We used a machine-learned model to estimate what the named method would give for every value below; these are not calculations or measurements. Some random noise has been added.

Based on ML-estimated r2SCAN, the relaxed work of separation for Ag(111) in contact with Ta<sub>2</sub>O<sub>5</sub>(100) across an interface containing B at 1/2 monolayer coverage (remark: not checked against measurements) is estimated at 0.9 J m⁻².
In this work, the relaxed separation work for the Sb(0001)/B-terminated HfB<sub>2</sub>(0001) stack with an amount of H equivalent to 1.86 ML between the layers (remark: not checked against measurements) at the ML-estimated r2SCAN level is about 0.09 J m⁻².
The ML-estimated r2SCAN+rVV10 data give the relaxed separation work for the Cd(0001)/TiO2-terminated BaTiO<sub>3</sub>(001) junction incorporating S at a coverage of 0.83 ML (remark: this method failed a lab check: a work of adhesion's change between two substrates) as 0.42 J m⁻².
Question: For the interface between Mo(110) and LaScO<sub>3</sub>(010) containing N at a coverage of 0.89 ML (remark: not checked against measurements), what is the work of adhesion (energy per area to part the interface into relaxed surfaces, leaving the impurity where the energy is lower) in ML-estimated r2SCAN? Answer: 0.60 J m⁻².
Applied to the TiN(001)/MoB(112) boundary decorated with 10.4 atoms/nm² of N (remark: not checked against measurements), ML-estimated r2SCAN gives the separation energy per unit area (after relaxation, impurity kept on the side that minimizes the energy) as 0.9 J m⁻².
For the work of adhesion (energy per area to part the interface into relaxed surfaces, leaving the impurity where the energy is lower) of Ta(110) bonded to YTaO<sub>4</sub>(010) with P impurities at 4.7e14 cm⁻² in between (remark: this method failed a lab check: a work of adhesion's change between two substrates), ML-estimated r2SCAN+rVV10 yields 0.32 J m⁻².
The film-substrate work of separation (including relaxation, with the impurity remaining on the surface where it is more stable) for the Sb(0001)/TaN-terminated ε-TaN-structured TaN(11-21) interface after the addition of a sheet density of 1.1e15 H atoms per cm² (remark: this method has passed no lab check, and failed one on pairs that react), according to ML-estimated r2SCAN+rVV10, is 0.7 J m⁻².
Applied to Pd(001) on tetragonal zirconia-structured ZrO<sub>2</sub>(101) with H at a dose of 7.7e14 cm^-2 between them (remark: this method failed a lab check: a work of adhesion's change between two substrates), ML-estimated r2SCAN+rVV10 gives the separation energy per unit area (after relaxation, impurity kept on the side that minimizes the energy) as about 1.0 J m⁻².
In the case of the interface between Rh(001) and ThO<sub>2</sub>(111) containing 5.5 Ti atoms per square nanometre (remark: this method failed a lab check: a work of adhesion's change between two substrates), the work of adhesion (energy per area to part the interface into relaxed surfaces, leaving the impurity where the energy is lower) from ML-estimated r2SCAN+rVV10 is 1.7 J m⁻².
If ML-estimated r2SCAN is used for a layer of La(111) on a substrate of Ti-terminated TiB<sub>2</sub>(0001) with C at a dose of 1.3e15 cm^-2 sandwiched between them (remark: not checked against measurements), the resulting relaxed film-substrate work of separation is about 3.8 J m⁻².
The ML-estimated r2SCAN result for the separation energy per unit area (after relaxation, impurity kept on the side that minimizes the energy) of Al<sub>2</sub>SiO<sub>5</sub>(001) coated with Pt(111), with 0.88 ML of B at the boundary (remark: not checked against measurements) is 1.3 J m⁻².
The value we adopt for the ML-estimated r2SCAN film-substrate work of separation (including relaxation, with the impurity remaining on the surface where it is more stable) of NiAl(110) on SrO-terminated SrTiO<sub>3</sub>(001) with 8.8 O atoms per square nanometre trapped beneath the film (remark: not checked against measurements) is 1.7 J m⁻².
We consider the interface between Ca(111) and C-terminated WC(0001) containing 9.5e14 atoms/cm² of B (remark: this method has passed no lab check, and failed one on pairs that react), for which the ML-estimated r2SCAN+rVV10 interfacial work of separation (both surfaces relaxed, impurity retained by the one that binds it more strongly) is 2.4 J m⁻².
The work of separation (relaxed separated slabs minus the joined interface, per unit area, with the impurity on its preferred side) for Pd(111) deposited over O at an areal density of 7.7 nm^-2 on PdCoO<sub>2</sub>(01-12) (remark: not checked against measurements), according to ML-estimated r2SCAN, is 1.1 J m⁻².
[ML-estimated r2SCAN] The relaxed interfacial work of separation for a layer of Nb(110) on a substrate of Ru-terminated RuSi(111) with 2.6 atoms of Cl per square nanometre sandwiched between them (remark: not checked against measurements) is 2.1 J m⁻².
